# Properties predicted by machine learning (not simulated directly)

[ML-r2SCAN] La₂MnRh₄Si₃ (P4̄m2): electrical resistivity times electron MFP = 27.9 ×10⁻¹⁶ Ω m²
[ML-r2SCAN] Zn₂In₄Ga₄Se₇S₅ (Amm2), calculated at 300 K: median velocity of the phonons responsible for heat conduction = 1.83 km/s
[ML-r2SCAN+U+rVV10] Na₂PuTiBr₆ (P1̄): calculated density = 4.51 g/cm^3
[ML-r2SCAN with spin–orbit coupling] Li4HfTe4 (I-42m): SOC-induced conduction-band spin splitting = 7.2 meV
[ML-r2SCAN] Be₇AgPo₄Te₄ (C2): volume = 25.3 Å³/atom
[ML-r2SCAN] BaPt₄In₆ (P6̄m2): T_D = 220 K
[ML-r2SCAN+rVV10] Mn(SH)Br (P1): T_D = 209 K
[ML-r2SCAN+rVV10] Rb₂KSbBr₆ (P2₁/c): energy separation between the two lowest conduction bands = 0.00 eV